* MgAg14Au in Amm2: ML-r²SCAN S-wave velocity VS 1.68 km s⁻¹
* CsK3Se2 in Pmc21: ML-r2SCAN+rVV10 mh* (∥ c) 3.5 m0